Surrogate-model predictions

| Formula | Symmetry | System | Functional | Remark | Transition level above valence band (0/-1) [eV] |
|---|---|---|---|---|---|
| monoclinic HfO2 | P21/c | Re substituting for Hf as a nearest neighbour of the Ta-on-Hf substitution | estimated HSE06 | shallow levels aren't counted | 4.75 |